In0.1875Al0.0625Ga0.75As/In0.5625Al0.4375As on GaAs(001); ML-HSE06 with spin–orbit coupling (remark: this method failed a lab check); electron barrier from the first layer into the second: 0.16 eV
AlP0.5625As0.4375/In0.25Al0.75As0.5Sb0.5 interface (substrate: GaSb(001)); ML-HSE06 with spin–orbit coupling (remark: this method failed a lab check); electron barrier from the first layer into the second: 0.66 eV
Al0.75Ga0.25As0.6875Sb0.3125/Al0.375In0.625As interface (substrate: GaSb(001)); ML-HSE06 with spin–orbit coupling (remark: this method failed a lab check); electron barrier from the first layer into the second: -0.50 eV
In0.9375Ga0.0625As0.6875P0.3125/Ga0.3125In0.6875P interface (substrate: InP(001)); ML-HSE06 with spin–orbit coupling (remark: this method failed a lab check); electron barrier from the first layer into the second: 0.40 eV
Ga0.375In0.625As/In0.3125Al0.5625Ga0.125As0.4375Sb0.5625 interface (substrate: InP(001)); ML-HSE06 with spin–orbit coupling (remark: this method failed a lab check); electron barrier from the first layer into the second: 1.00 eV
Ga0.875Al0.125As/In0.375Al0.625As0.8125P0.1875 interface (substrate: InP(001)); ML-HSE06 with spin–orbit coupling (remark: this method failed a lab check); electron barrier from the first layer into the second: 0.45 eV
InP0.5As0.5/Al0.25Ga0.75As0.25P0.75 interface (substrate: In0.1875Ga0.8125As(001)); ML-HSE06 with spin–orbit coupling (remark: this method failed a lab check); electron barrier from the first layer into the second: 0.45 eV
Ga0.25In0.75As/Al0.25In0.75P interface (substrate: InP(001)); ML-HSE06 with spin–orbit coupling (remark: this method failed a lab check); electron barrier from the first layer into the second: 0.76 eV